ML estimates for real and hypothetical materials

With ML-r2SCAN+rVV10, we obtain for BaHgPaCl$_{6}$ in P-31c, no. 163 a magnetic moment of 0.112 μB per atom.